Throughout this document, values are a machine-learned model's estimates of what the named functional would produce, not calculations or measurements. Some random noise has been added.

Result for the Pd(001)/wolframite-type InTaO₄(1̄11) stack with B at a coverage of 1/3 ML between the layers (remark: not checked against measurements), ML-DFT-r2SCAN level, relaxed work of separation (impurity left on the energetically preferred surface): about 1.1 J m⁻².
System: Ag<sub>i</sub>-S<sub>N</sub> in hexagonal boron nitride; functional: ML-DFT-HSE06; E<sub>bind</sub> for neutral pair from neutral constituents (positive means attraction): 1.40 eV.
For the complex formed by substitutional W on the Ge site and Fe at an interstitial site in zinc-blende SiGe (an ordered alloy), the ML-DFT-HSE06 pairing energy (neutral defects, positive means attraction) is 2.0 eV.
Using ML-DFT-HSE06, we find that the association energy (neutral pair from neutral constituents, positive = bound) for a complex of Li in an interstitial position and N in an interstitial position in Si is about 1.7 eV.
Modelling the defect in diamond-cubic Ge made by adding the H interstitial to a complex of one vacancy and two Ga on adjoining lattice sites (remark: all defects neutral) with ML-DFT-HSE06, one finds that the interstitial-to-cluster binding energy is 1.95 eV.
With the ML-DFT-r2SCAN functional, the interfacial segregation energy (energy at the preferred interface site, taking the semiconductor interior as zero) for VB (relaxed from COD 2107291) on Ge(100) with the W interstitial at the interface (remark: an idealized interface) works out to -4.9 eV.
If you need the E_bind (isolated defects minus complex) for neutral pair from neutral constituents for a defect pair of a Fe interstitial defect and a W-for-Ge substitution in rutile GeO2, ML-DFT-HSE06 gives 1.86 eV.
For the interface segregation energy for Ta at an interstitial site located at the Si(110)/Ir boundary (remark: an idealized interface), the ML-DFT-r2SCAN value is about -2.23 eV.
As for the Cu(001)-on-zircon-type HfSiO₄(101) interface carrying Cl at 3/4 monolayer coverage (remark: this method failed a lab check: a work of adhesion's change between two substrates), the impurity-modified work of separation with ML-r²SCAN+rVV10 comes out at about 0.4 J m⁻².
